crystal  symmetry  case  functional  formation energy [eV]
In3AlSb4  P-43m  neutral Al-site vacancy (V_Al), Al-rich growth conditions  ML-r2SCAN+rVV10  2.61
ScPdSb  F-43m  neutral Pd-site vacancy (V_Pd), Pd-rich growth conditions  ML-r2SCAN  1.75
Al7Co7Ni2  Imma  neutral Ni-site vacancy (V_Ni), Ni-rich growth conditions  ML-r2SCAN  1.38
B3S3F3  P63/m  neutral B vacancy, B-rich  ML-r2SCAN  3.94
GeTeS  Cc  neutral Te-site vacancy (V_Te), Te-rich growth conditions  ML-r2SCAN+rVV10  0.94
Ba3In2Sn12PdAu2  Immm  neutral Ba-site vacancy (V_Ba), Ba-rich growth conditions  ML-r2SCAN  3.22
Er2NbIrSb2  P-4m2  neutral Ir-site vacancy (V_Ir), Ir-rich growth conditions  ML-r2SCAN+rVV10  2.27
FeCuPt4O6  C2/m  neutral Pt-site vacancy (V_Pt), Pt-rich growth conditions  ML-r2SCAN  0.32
Na2V2Si2O9  Pbcn  neutral O-site vacancy (v_O), O-rich growth conditions  ML-r2SCAN+U  4.12
Ca4Co6O12Te  I-43m  neutral O vacancy, O-rich  ML-r2SCAN  3.40
AcHfN3  R-3c  neutral Hf-site vacancy (V_Hf), Hf-rich growth conditions  ML-r2SCAN  9.93
KCa3BiTe2  Cc  neutral Te vacancy, Te-rich  ML-r2SCAN  4.43
TaIr2AlSb2  I-42d  neutral Ir vacancy, Ir-rich  ML-r2SCAN  3.65
AuGa4  Pnnm  neutral Au-site vacancy (V_Au), Au-rich growth conditions  ML-r2SCAN  1.11
TiMnSi  P-62m  neutral Mn-site vacancy (V_Mn), Mn-rich growth conditions  ML-r2SCAN  2.12
BaCaSi  P4/nmm  neutral Ba-site vacancy (V_Ba), Ba-rich growth conditions  ML-r2SCAN  2.30